ML-DFT (r2SCAN) gives the interface between La3Pt and a-SiO2 (remark: a learned potential made the glass; this method failed a lab check) an eWF of 3.08 eV. ML-DFT (r2SCAN) gives Y4SnSbN [Cmcm] a bulk resistivity at room temperature of 79 μΩ-cm. ML-DFT (r2SCAN) gives La3RhGa3Cu2 [P-62m, hexagonal] an estimated VBM–CBM gap of 0.00 eV. ML-DFT (r2SCAN) gives LiMg2CoH8 [P-3m1, trigonal] an effective mass of electrons of 0.60 m_e. ML-DFT (r2SCAN) gives the interface between Ta3Ti and a-Al2O3 (remark: a learned potential made the glass) a rigid work of separation of 3.46 J/m². ML-DFT (r2SCAN) gives the (100) surface of MgGa2C2 [P21/m] (from the bulk band edges) an IP of 3.72 eV. ML-r2SCAN, quasi-harmonic to first order gives Hg2As3P [C2, monoclinic] a mean linear thermal expansion coefficient at 300 K from r2SCAN of 13.8 10⁻⁶/K. ML-r2SCAN+rVV10 gives a-Ge0.58Te0.3Se0.12 (remark: a learned potential made the glass) a Young's modulus of elasticity of 36.9 GPa.